Si/GaAs heterostructure, strained to Si₀.₂₅Ge₀.₇₅ (110) by ML-HSE06+SOC (remark: this method failed a lab check) → Ec(GaAs) - Ec(Si) 0.4 eV
(201) Rh₄ScSi₂ surface [C2/m] by ML-DFT-r2SCAN → electron work function 4.3 eV